Machine-learning estimates, not calculations

Calculations on Pnma NaMgF3(001) on F-43m AlP(110) with surrogate r²SCAN+rVV10 yield a work of separation of 1.34 J/m².
With surrogate r²SCAN+rVV10, we obtain for a γ′-Cu₃Al(021)/tetragonal Ba₂PbO₄(001) stack (remark: this method failed a lab check: work of separation) a work of separation of 1.72 J/m².
With surrogate r²SCAN+rVV10, we obtain for Ni(001) in contact with corundum-structured In₂O₃(112̄0) (remark: this method failed a lab check: a work of adhesion's change between two substrates) a work of separation of 2.09 J/m².
With surrogate r²SCAN+rVV10, we obtain for a tetragonal NbP(001)/zircon-type HfSiO₄(101) stack (remark: this method failed a lab check: work of separation) a work of separation of 2.03 J/m².
With surrogate r²SCAN+rVV10, we obtain for a hexagonal PtSn(101̄0)/monoclinic Gd₃BiO₃(100) stack (remark: this method failed a lab check: work of separation) a work of separation of 1.18 J/m².
Calculations on Fm-3m Pt(111) on Cmcm CrB(021) with surrogate r²SCAN+rVV10 yield a work of separation of 5.49 J/m².
With surrogate r²SCAN+rVV10, we obtain for a hexagonal Zr₃Al₃C₅(0001)/cubic Si(111) stack (remark: this method failed a lab check: work of separation) a work of separation of 2.83 J/m².
With surrogate r²SCAN+rVV10, we obtain for an orthorhombic Ru₂Si(100)/orthorhombic Cu₂GeTe₃(101) stack a work of separation of 3.03 J/m².
With surrogate r²SCAN+rVV10, we obtain for an orthorhombic Cu₃Sn(001)/trigonal La₂O₃(0001) stack (remark: this method failed a lab check: work of separation) a work of separation of 0.61 J/m².
With surrogate r²SCAN+rVV10, we obtain for an orthorhombic TiSi(001)/tetragonal FePt(001) stack a work of separation of 4.2 J/m².
With surrogate r²SCAN+rVV10, we obtain for a tetragonal Cu₂HgSiTe₄(001)/brownmillerite Ba₂In₂O₅(100) stack a work of separation of 2.04 J/m².
With surrogate r²SCAN+rVV10, we obtain for a monoclinic CoGe(100)/cubic LaPd₃(100) stack a work of separation of 3.31 J/m².
With surrogate r²SCAN+rVV10, we obtain for a rhombohedral NiS(022̄1)/tetragonal InGaAs₂(112) [zincblende (110)] stack (remark: this method failed a lab check: work of separation) a work of separation of 0.89 J/m².
With surrogate r²SCAN+rVV10, we obtain for a hexagonal ZrB₂(101̄1)/hcp Lu(0001) stack a work of separation of 3.28 J/m².
With surrogate r²SCAN+rVV10, we obtain for P63/mmc Ti2GaC(0001) on Pnma PdSi(111) a work of separation of 4.38 J/m².
Calculations on a cubic Ba₃SnO(111)/cubic LaCd(100) stack with surrogate r²SCAN+rVV10 yield a work of separation of 1.53 J/m².
Calculations on an orthorhombic FeP₂(101)/tetragonal PbClF(001) stack with surrogate r²SCAN+rVV10 yield a work of separation of 0.68 J/m².
With surrogate r²SCAN+rVV10, we obtain for Ce(111) in contact with B-terminated W₂B(001) (remark: this method has passed no lab check, and failed one on pairs that react) a work of separation of 3.52 J/m².
With surrogate r²SCAN+rVV10, we obtain for a rock-salt TbTe(100)/tetragonal BAsO₄(100) stack (remark: this method failed a lab check: work of separation) a work of separation of 1.43 J/m².
With surrogate r²SCAN+rVV10, we obtain for a tetragonal Ca₄Sb₂O(001)/tetragonal SnO₂(101) stack a work of separation of 1.58 J/m².
Calculations on Pb(001) in contact with InTaO₄(010) with surrogate r²SCAN+rVV10 (remark: this method failed a lab check: a work of adhesion's change between two substrates) yield a work of separation of 0.63 J/m².
Calculations on a B2 TbMg(110)/orthorhombic Zr₃AlN(010) stack with surrogate r²SCAN+rVV10 yield a work of separation of 2.55 J/m².
Calculations on a cubic MgAu(110)/anti-ThCr2Si2-type La₂BiO₂(101) stack with surrogate r²SCAN+rVV10 yield a work of separation of 1.26 J/m².
With surrogate r²SCAN+rVV10, we obtain for a monoclinic Nb₂Se(100)/MAX-phase Ti₂GaN(0001) stack a work of separation of 3.21 J/m².
Calculations on Fd-3m LaPt2(100) on Pm-3m TiIr3(100) with surrogate r²SCAN+rVV10 yield a work of separation of 4.15 J/m².
Calculations on Pm-3n Nb3Sn(100) on R-3m Y2C(10-14) with surrogate r²SCAN+rVV10 yield a work of separation of 2.62 J/m².
Calculations on a trigonal BaMg₂Bi₂(0001)/tetragonal InGaAs₂(100) [zincblende (110)] stack with surrogate r²SCAN+rVV10 yield a work of separation of 0.8 J/m².
Calculations on a pyrochlore La₂Zr₂O₇(110)/rhombohedral RbSmO₂(101̄4) stack with surrogate r²SCAN+rVV10 yield a work of separation of 0.79 J/m².
Calculations on a tetragonal HfO₂(001)/rhombohedral ZnTiO₃(0001) stack with surrogate r²SCAN+rVV10 yield a work of separation of 0.9 J/m².
Calculations on a fcc Al(100)/tetragonal CuGaSe₂(103) stack with surrogate r²SCAN+rVV10 (remark: this method failed a lab check: work of separation) yield a work of separation of 1.25 J/m².
With surrogate r²SCAN+rVV10, we obtain for I-42m V3S(110) on F-43m SiGe(110) (remark: this method failed a lab check: work of separation) a work of separation of 2.45 J/m².
Calculations on an orthorhombic TiSi(210)/tetragonal CuAl₂(101) stack with surrogate r²SCAN+rVV10 yield a work of separation of 2.49 J/m².